Approximate values: calculated results with some random noise added.

If you need the ΔE (interstitial in Si bulk minus main interface site) for Cu as an interstitial at the interface of Si0.5Ge0.5 on Si(001) (1.69×10¹⁴ per cm²) (remark: another sort of site lies lower; the alloy is an ordered stand-in), approximate HSE06 gives about 0.0 eV.
For the site energy w.r.t. the main interface site (substituting for Ge, 1st Si<sub>0.5</sub>Ge<sub>0.5</sub> atomic layer) of Mg substituting for Ge or Si at the Si<sub>0.5</sub>Ge<sub>0.5</sub>/Si(111) heterointerface (1.95×10¹⁴/cm²) (remark: the alloy is an ordered stand-in), approximate r²SCAN yields about 0.1 eV.
The approximate r²SCAN ΔE (replacing P in InP atomic layer 6, with respect to the main interface site) for the Se-for-As or Se-for-P substitution at the heterointerface of In<sub>0.5</sub>Ga<sub>0.5</sub>As on (001)-oriented InP (1.43×10¹⁴/cm²) is 0.0 eV.
For reference, the approximate HSE06 interstitial site energy at the interface, referenced to the main interface site for an interstitial hydrogen impurity at the film-substrate interface of Si<sub>0.5</sub>Ge<sub>0.5</sub> on Si(111) (1.95×10¹⁴/cm²) (remark: the alloy is an ordered stand-in) is about 0.02 eV.
For H as an interstitial at the interface of Ge on Si(110) (1.59×10¹⁴ per cm²), the ΔE (interstitial in Si bulk minus main interface site) at the approximate HSE06 level of theory is about 0.0 eV.
